Rough figures, taken from calculations and perturbed at random.

Question: For In migration by the interstitial mechanism in ZnSe (F-43m, zinc-blende, charge +3), what is the migration barrier for 3D percolation in approximate r2SCAN meta-GGA? Answer: 1.75 eV.
Here the migration barrier for 3D percolation for Sb interstitial migration in zincblende ZnS (q=+1) is given by approximate r2SCAN meta-GGA as 0.68 eV.
With exchange and correlation described by approximate r2SCAN meta-GGA, the migration barrier for 3D percolation for C interstitial migration in rhombohedral LiTaO₃ (q=-2) (remark: The lowest form's or the saddle's largest moves, in the smaller cell and then in HSE06, add up to over 0.8 Å, so HSE06's value is less sure) is 1.1 eV.
The migration barrier for 3D percolation that approximate r2SCAN meta-GGA assigns to F migration by the vacancy mechanism in SnO2 (P42/mnm, rutile, on O's site, paired with a vacancy of O, charge +1) (remark: The lowest form has the vacancy as far from the guest as the definition allows, so they may repel, and be kept together only by the definition; In r2SCAN, at the highest saddle, a mostly filled level lies 0.13 eV above the host's conduction edge, so with that method's gap the defect may not hold this charge there) is about 2.95 eV.
The approximate r2SCAN meta-GGA functional places the migration barrier for 3D percolation for diffusion of the Se_P-V_P complex in zincblende InP (q=+2) (remark: The guest and the vacancy have formal charges of one sign, so they may repel, and be kept together only by the definition) at 2.7 eV.
Checked the approximate r2SCAN meta-GGA migration barrier for 3D percolation for As interstitial migration in cuprite Cu₂O (q=-1) (remark: The lowest form's or the saddle's largest moves, in the smaller cell and then in HSE06, add up to over 0.8 Å, so HSE06's value is less sure) and got 0.8 eV.
This section concerns N interstitial migration in zincblende GaSb (q=0, unpaired electrons: 1) (remark: The search reached its limit of time before it had tried every likely hop, so a lower path is likelier than usual; The final single points moved r2SCAN's barrier by +0.23 eV, so it depends on the k-points, or on which electronic state a run finds), whose migration barrier for 3D percolation in approximate HSE06 hybrid DFT is about 1.02 eV.
Our approximate r2SCAN meta-GGA estimate of the migration barrier for 3D percolation for diffusion of the Nb_Ti-V_Ti complex in C54 TiSi₂ is 5.29 eV.
Property: migration barrier for 3D percolation; system: O migration by the interstitial mechanism in ZnTe (F-43m, zinc-blende, charge -2); approximate r2SCAN meta-GGA value: 2.08 eV.
The migration barrier for 3D percolation that approximate HSE06 hybrid DFT assigns to diffusion of the Mg_Ga-V_Ga complex in zincblende GaP (q=-4) (remark: The guest and the vacancy have formal charges of one sign, so they may repel, and be kept together only by the definition; In r2SCAN a form with the empty site further from the guest, or the host further rearranged, lies up to 0.3 eV below the lowest compact form; The r2SCAN search in 216 sites also met a path whose top is at only about 1.8 eV) is 2.13 eV.
System: diffusion of the W_Ti-V_Ti complex in rutile TiO₂ (q=-2); functional: approximate r2SCAN meta-GGA; migration barrier E_m in the [0 0 1] direction: about 2.4 eV.
For diffusion of the Ni_Zn-V_Zn complex in wurtzite ZnO (q=-2, unpaired electrons: 2), the approximate r2SCAN meta-GGA energy barrier for migration within the (0 0 1) plane is 0.76 eV.
Turning to S migration by the vacancy mechanism in In2O3 (Ia-3, bixbyite, on O's site, paired with a vacancy of O, charge +2), the approximate r2SCAN meta-GGA migration barrier for 3D percolation amounts to about 3.1 eV.
As for La migration by the interstitial mechanism in InGaZnO4 (P2/m, ordered crystalline, charge +3) (remark: In r2SCAN another form that isn't compact lies up to 0.5 eV below the one that the barrier counts from), the migration barrier E_m in the [0 1 0] direction with approximate HSE06 hybrid DFT comes out at 1.90 eV.
Density functional theory with approximate r2SCAN meta-GGA puts the migration barrier for 3D percolation for F interstitial migration in bcc W at about 0.52 eV.
